ML-r²SCAN+rVV10 with HSE06 band edges predicts that the thallium (101̄0)/1L WSSe (Se side down) contact (remark: this method failed a lab check) has an n-type Schottky barrier height of 0.59 eV.

ML-r²SCAN+rVV10 with HSE06 band edges predicts that the silver (110)/1L bismuth selenide contact (remark: this method failed a lab check) has an n-type Schottky barrier height of -0.89 eV.

ML-r²SCAN+rVV10 with HSE06 band edges gives the zirconium silicon sulfide/1L molybdenum diselenide contact (remark: this method failed a lab check) an n-type Schottky barrier height of 1.06 eV.

ML-r²SCAN+rVV10 with HSE06 band edges predicts that the platinum (111)/1L molybdenum ditelluride contact (remark: this method failed a lab check) has an n-type Schottky barrier height of 0.85 eV.

ML-r²SCAN+rVV10 with HSE06 band edges gives the tin (101)/1L platinum diselenide contact (remark: this method failed a lab check) an n-type Schottky barrier height of 0.73 eV.

ML-r²SCAN+rVV10 with HSE06 band edges gives the tantalum disulfide/1L bismuth oxybromide contact (remark: this method failed a lab check) an n-type Schottky barrier height of 1.23 eV.

ML-r²SCAN+rVV10 with HSE06 band edges predicts that the Pt₃Sn (111)/1L bismuth oxychloride contact (remark: this method failed a lab check) has an n-type Schottky barrier height of 0.28 eV.

ML-r²SCAN+rVV10 with HSE06 band edges predicts that monolayer BiOBr on TiC(100) (remark: this method failed a lab check) has an n-type Schottky barrier height of -0.20 eV.

ML-r²SCAN+rVV10 with HSE06 band edges gives monolayer SnS2 on Co(10-10) (remark: this method failed a lab check) an n-type Schottky barrier height of 0.72 eV.

ML-r²SCAN+rVV10 with HSE06 band edges gives monolayer SnSe2 on Bi(01-12) (remark: this method failed a lab check) an n-type Schottky barrier height of 0.12 eV.

ML-r²SCAN+rVV10 with HSE06 band edges gives the niobium (100)/1L zirconium diselenide contact (remark: this method failed a lab check) an n-type Schottky barrier height of 0.43 eV.

ML-r²SCAN+rVV10 with HSE06 band edges gives the hafnium (0001)/1L hafnium disulfide contact (remark: this method failed a lab check) an n-type Schottky barrier height of 0.43 eV.

ML-r²SCAN+rVV10 with HSE06 band edges gives the vanadium ditelluride/1L WSSe (Se side down) contact (remark: this method failed a lab check) an n-type Schottky barrier height of 1.49 eV.

ML-r²SCAN+rVV10 with HSE06 band edges predicts that monolayer PtS2 on Ag(100) (remark: this method failed a lab check) has an n-type Schottky barrier height of 0.82 eV.

ML-r²SCAN+rVV10 with HSE06 band edges gives the tantalum nitride (100)/1L antimonene contact (remark: this method failed a lab check) an n-type Schottky barrier height of 0.77 eV.

ML-r²SCAN+rVV10 with HSE06 band edges gives the palladium (100)/1L gallium telluride contact (remark: this method failed a lab check) an n-type Schottky barrier height of 0.98 eV.

ML-r²SCAN+rVV10 with HSE06 band edges predicts that the ruthenium (0001)/1L MoSi₂N₄ contact (remark: this method failed a lab check) has an n-type Schottky barrier height of 0.35 eV.

ML-r²SCAN+rVV10 with HSE06 band edges gives the Td-MoTe₂/1L MoSSe (Se side down) contact (remark: this method failed a lab check) an n-type Schottky barrier height of 1.07 eV.

ML-r²SCAN+rVV10 with HSE06 band edges predicts that the gold (100)/1L arsenene contact (remark: this method failed a lab check) has an n-type Schottky barrier height of 0.73 eV.

ML-r²SCAN+rVV10 with HSE06 band edges predicts that the tantalum nitride (100)/1L MoSi₂N₄ contact (remark: this method failed a lab check) has an n-type Schottky barrier height of -0.15 eV.

ML-r²SCAN+rVV10 with HSE06 band edges predicts that the nickel (100)/1L tin monoxide contact (remark: this method failed a lab check) has an n-type Schottky barrier height of 1.87 eV.

ML-r²SCAN+rVV10 with HSE06 band edges predicts that the vanadium disulfide/1L tin monoxide contact (remark: this method failed a lab check) has an n-type Schottky barrier height of 2.99 eV.

ML-r²SCAN+rVV10 with HSE06 band edges gives the rhodium ditelluride/1L MoSSe (Se side down) contact (remark: this method failed a lab check) an n-type Schottky barrier height of 1.19 eV.

ML-r²SCAN+rVV10 with HSE06 band edges gives the aluminum (110)/1L titanium trisulfide contact (remark: this method failed a lab check) an n-type Schottky barrier height of 0.12 eV.